{"formula": "TiW2O6", "sg": "P-1", "case": "(1-10) face", "xc": "ML-r2SCAN+U", "specific surface energy [J/m^2]": 1.4}
{"formula": "Ra3CaPb2O6", "sg": "P-3m1", "xc": "ML-r2SCAN meta-GGA", "average linear thermal expansivity at T = 300 K [ppm/°C]": 14}